Neural-network predictions for possibly hypothetical materials

Q: What does ML-DFT-r2SCAN give for BaSrTb4Zn2O10 (space group C2/c)?
A: The Young's modulus is 171 GPa.

Q: What does ML-DFT-r2SCAN give for BiSc2Cu (space group P3)?
A: The colour CIELAB (L*) is 73.1.